Surrogate-model predictions

The Hf_Ga-In_Ga pair in wurtzite GaN (space group P63mc) was studied in ML-estimated HSE06, where its binding energy for Hf_Ga(+1) + In_Ga(0) → Hf_Ga–In_Ga(+1) equals 0.02 eV. The N_O-Re_Ga complex in beta-Ga2O3 (space group C2/m) was studied in ML-predicted HSE06, where its binding energy for N_O(-1) + Re_Ga(+1) → N_O–Re_Ga(0) equals 0.76 eV. Within ML-HSE06, a complex of a C atom occupying a S site and Sr on the W site in 2H-WS2 (space group P63/mmc) is found to have a stabilization energy of the pair in C_S(0) + Sr_W(0) + h⁺ → C_S–Sr_W(+1) of 1.42 eV. Within ML-HSE06, a complex of one Bi atom in place of a host Si atom and the Cr interstitial at nearest-neighbour separation in Si-I is found to have an energy gain upon Bi_Si(0) + Cr_i(+1) → Bi_Si–Cr_i(+1) of 0.26 eV.